Estimated by a model fitted to DFT

trigonal Ta2C(0001) grown on tetragonal MnAl(201) by estimated r²SCAN+rVV10 -> work of separation 4.1 J/m²
stannite Cu2CdSnTe4(101) grown on rhombohedral SnSb2Te4(0001) by estimated r²SCAN+rVV10 -> work of separation 0.3 J/m²
hexagonal Ru2B3(10-11) grown on orthorhombic Zr3AlN(001) by estimated r²SCAN+rVV10 -> work of separation 4.1 J/m²
P-3m1 BaMg2P2(0001) on Fm-3m K2Pt(110) by estimated r²SCAN+rVV10 -> work of separation 0.7 J/m²
cubic CoSi2(110) grown on orthorhombic Sr2Ge(100) by estimated r²SCAN+rVV10 (remark: this method failed a lab check: work of separation) -> work of separation 1.6 J/m²
Fm-3m TaN(100) on Fd-3m Ti2C(111) by estimated r²SCAN+rVV10 -> work of separation 4.4 J/m²
hexagonal Pt2Ge(10-10) grown on orthorhombic Pd7Se4(010) by estimated r²SCAN+rVV10 -> work of separation 2.6 J/m²
P63/mmc RhTe(10-10) on Pbca PdSe2(001) by estimated r²SCAN+rVV10 (remark: this method failed a lab check: work of separation) -> work of separation 0.4 J/m²
I41/amd WB(112) on Cmcm LaRh(010) by estimated r²SCAN+rVV10 -> work of separation 2.7 J/m²
Pd(001) on a N-terminated tungsten carbide-type TaN(10−12) substrate by estimated r²SCAN+rVV10 (remark: this method has passed no lab check, and failed one on pairs that react) -> work of separation 2.4 J/m²
P213 PdGa(100) on R-3m GaGeTe(0001) by estimated r²SCAN+rVV10 (remark: this method failed a lab check: work of separation) -> work of separation 0.6 J/m²
bcc Na(100) grown on 1T-PdTe2(0001) by estimated r²SCAN+rVV10 -> work of separation 1.2 J/m²